Estimates, from a fitted model

# ML-estimated Poissons ratio; ML-estimated Debye temperature [K]
Sm3NiGaTe7, 0.27, 200
CaNiC2O6 [R-3], 0.30, 560
MnNiCu2, 0.32, 350
Sr4OF6, 0.28, 370
Co0.2W0.8C1.007, 0.27, 540
NbB0.0771C0.8869, 0.22, 720
InH12W4C, 0.29, 290
Zr3AgH6C4, 0.29, 440
Nb0.71Ta0.29C0.87, 0.23, 640
GdB11.75Al0.25, 0.16, 900
Rb6EuH13Pd2, 0.27, 200
Ag2Se0.97O0.03, 0.40, 160
BaEr2Fe2O7, 0.30, 420
ZrAgF5, 0.38, 240
Ta0.95Sb0.05AgS3, 0.31, 260
LiPb3, 0.39, 110